# ML estimates for materials that may not exist (not simulated directly)

With ML-r²SCAN, we obtain for Ru7In16Ca4O43 in No. 162 a B0 of 155 GPa. With ML-r²SCAN, we obtain for La4Zn7Cu2Ni4 in Cmcm a B0 of 84 GPa. With ML-r²SCAN+rVV10, we obtain for Cs3SbO4 in No. 62 a B0 of 31 GPa. Calculations on Au11PtGa4MgSr3 in No. 63 with ML-r²SCAN+rVV10 yield a B0 of 93 GPa.